LaAuS2 (R-3m) by ML-DD-r2SCANH → estimated bandgap 3.69 eV
MgLi₁₄F₁₆ (#139) by ML-HSE06 hybrid DFT → estimated bandgap 10.27 eV
Ag₃Zn₄Br₈Cl₄ (#156) by ML-HSE06 hybrid DFT → estimated bandgap 0.00 eV
MnAg₂GeTe₄ (#82) by ML-HSE06 hybrid DFT → estimated bandgap 0.97 eV
GaPdYCa (#216) by ML-HSE06 hybrid DFT → estimated bandgap 0.00 eV
NiFe₂InKO₆ (#10) by ML-HSE06+D3 → estimated bandgap 3.15 eV
YSe₃O₉ (#9) by ML-HSE06 hybrid DFT → estimated bandgap 1.11 eV
Mg₆SrH₂I₃N₃ (#2) by ML-HSE06 hybrid DFT → estimated bandgap 3.55 eV
In₃TePb₃Se₂I₃ (#119) by ML-HSE06 hybrid DFT → estimated bandgap 0.74 eV
MoTe3O12 (P4/m) by ML-G0W0 with spin-orbit coupling → estimated bandgap 3.40 eV
TeSi₁₅C₁₆ (#111) by ML-HSE06 hybrid DFT → estimated bandgap 1.15 eV
ordered Ti₂Te₁.₅S₁.₅ (#74) by ML-HSE06 hybrid DFT → estimated bandgap 0.00 eV
K2Zn(H2P2O7)2·2H2O (P-1) by ML-HSE06 hybrid DFT → estimated bandgap 7.15 eV
Au₂BiNpRbS₅ (#36) by ML-DD-RSH-CAM with spin-orbit coupling → estimated bandgap 1.70 eV
Cr₂Ag₂O₇ (#2) by ML-HSE06 hybrid DFT → estimated bandgap 2.46 eV
PdCuLa₂O₆ (#148) by ML-HSE06 hybrid DFT → estimated bandgap 1.76 eV